Within ML-r2SCAN, the HfO2–PbTc interface (remark: a learned potential made the glass) is found to have a unrelaxed work of separation of 0.26 J/m².
Within ML-r2SCAN, largely disordered Au3Zr on amorphous ZrO2 (remark: a learned potential made the glass) is found to have a unrelaxed work of separation of 2.73 J/m².
Within ML-r2SCAN, TaW on amorphous Al2O3 (remark: a learned potential made the glass) is found to have a unrelaxed work of separation of 2.92 J/m².
the HfO2–largely disordered AuHf interface was studied in ML-r2SCAN (remark: a learned potential made the glass), where its unrelaxed work of separation equals 3.76 J/m².
Sc3Ti on amorphous SiO2 was studied in ML-r2SCAN (remark: a learned potential made the glass), where its unrelaxed work of separation equals 3.95 J/m².
Within ML-r2SCAN, the Al2O3–PtY interface (remark: a learned potential made the glass) is found to have a unrelaxed work of separation of 2.43 J/m².
Within ML-r2SCAN, the ZrO2–crystalline Tc interface, interfacial oxygen 4.5 nm⁻² (remark: a learned potential made the glass) is found to have a unrelaxed work of separation of 2.46 J/m².
the ZrO2–Sc interface was studied in ML-r2SCAN (remark: a learned potential made the glass), where its unrelaxed work of separation equals 5.16 J/m².
Within ML-r2SCAN, the HfO2–Hf3Ca interface, interfacial oxygen 4.5 nm⁻² (remark: a learned potential made the glass) is found to have a unrelaxed work of separation of 3.34 J/m².
the HfO2–crystalline Nb3Ti interface, interfacial oxygen 2 nm⁻² was studied in ML-r2SCAN (remark: a learned potential made the glass), where its unrelaxed work of separation equals 3.22 J/m².
the Al2O3–crystalline Lu3Mg interface was studied in ML-r2SCAN (remark: a learned potential made the glass), where its unrelaxed work of separation equals 4.21 J/m².
Within ML-r2SCAN, the HfO2–LuMo interface, interfacial oxygen 7 nm⁻² (remark: a learned potential made the glass) is found to have a unrelaxed work of separation of 3.74 J/m².
Within ML-r2SCAN, the Al2O3–ZrSi3 interface (remark: a learned potential made the glass) is found to have a unrelaxed work of separation of 1.29 J/m².
Within ML-r2SCAN, the ZrO2–Mo3Zr interface, interfacial oxygen 4.5 nm⁻² (remark: a learned potential made the glass) is found to have a unrelaxed work of separation of 3.61 J/m².
Within ML-r2SCAN, the ZrO2–crystalline Ga3ZrC4 interface, interfacial oxygen 2 nm⁻² (remark: a learned potential made the glass) is found to have a unrelaxed work of separation of 3.36 J/m².
Within ML-r2SCAN, AuAl on amorphous SiO2 (remark: a learned potential made the glass) is found to have a unrelaxed work of separation of 0.65 J/m².